Estimates from a network trained on simulations for possibly hypothetical materials:

ML-HSE06 hybrid DFT run on ThSi2N4 (Pnma), (201) surface, from the bulk band edges finished: IP = 5.59 eV